| formula | method | remark | result |
|---|---|---|---|
| hexagonal CdS(0001)B on top of rhombohedral Ba3As2O8(0001) | ML-r²SCAN+rVV10 with HSE06 band edges | - | barrier height for holes going from CdS to Ba3As2O8 1.6 eV |
| monoclinic Ag2ZnSiS4(010) on top of cubic BaSe(100) | ML-r²SCAN+rVV10 with HSE06 band edges | - | barrier height for holes going from Ag2ZnSiS4 to BaSe -0.4 eV |
| P63/mmc BN(0001) on Pm-3m BaSnO3(110) | ML-r²SCAN+rVV10 with HSE06 band edges | - | barrier height for holes going from BN to BaSnO3 1.5 eV |
| cubic SrO(100) on top of tetragonal Zr3GeO8(101) | ML-r²SCAN+rVV10 with HSE06 band edges | - | barrier height for holes going from SrO to Zr3GeO8 0.6 eV |
| cubic PtP2(100) on top of cubic BaO(100) | ML-r²SCAN+rVV10 with HSE06 band edges | - | barrier height for holes going from PtP2 to BaO 1.7 eV |
| R-3m NaInSe2(10-11) on Fm-3m Li2S(110), fit 3 | ML-r²SCAN+rVV10 with HSE06 band edges | - | barrier height for holes going from NaInSe2 to Li2S 0.3 eV |
| P21/c NdS2(100) on F-43m GaAs(110), fit 2 | ML-r²SCAN+rVV10 with HSE06 band edges | 4f levels left out | barrier height for holes going from NdS2 to GaAs -1.0 eV |
| triclinic Ca2V2O7(100) on top of hexagonal ScAl3C3(10-10) | ML-r²SCAN+rVV10 with HSE06 band edges | - | barrier height for holes going from Ca2V2O7 to ScAl3C3 -3.9 eV |
| rhombohedral KErS2(10-14) on top of orthorhombic Ca2Sn(001) | ML-r²SCAN+rVV10 with HSE06 band edges | 4f levels left out | barrier height for holes going from KErS2 to Ca2Sn -3.2 eV |
| monoclinic Ga2Se3(010) on top of trigonal HfS2(0001) | ML-r²SCAN+rVV10 with HSE06 band edges | - | barrier height for holes going from Ga2Se3 to HfS2 1.1 eV |
| cubic Li2S(110) on top of monoclinic PbTi3O7(001) | ML-r²SCAN+rVV10 with HSE06 band edges | - | barrier height for holes going from Li2S to PbTi3O7 0.6 eV |
| tetragonal MgSiAs2(101) on top of orthorhombic MgTe2O5(001) | ML-r²SCAN+rVV10 with HSE06 band edges | - | barrier height for holes going from MgSiAs2 to MgTe2O5 0.8 eV |
| hexagonal Na3P(0001) on top of hexagonal InGaO3(11-20) | ML-r²SCAN+rVV10 with HSE06 band edges | - | barrier height for holes going from Na3P to InGaO3 2.4 eV |
| cubic KZnF3(100) on top of rhombohedral Sr3P2O8(01-12), coincidence cell 2 | ML-r²SCAN+rVV10 with HSE06 band edges | - | barrier height for holes going from KZnF3 to Sr3P2O8 -1.1 eV |
| orthorhombic SrSnO3(010) on top of cubic Si(100) | ML-r²SCAN+rVV10 with HSE06 band edges | - | barrier height for holes going from SrSnO3 to Si -2.9 eV |
| tetragonal In2S3(001) on top of cubic LaN(100) | ML-r²SCAN+rVV10 with HSE06 band edges | - | barrier height for holes going from In2S3 to LaN -1.1 eV |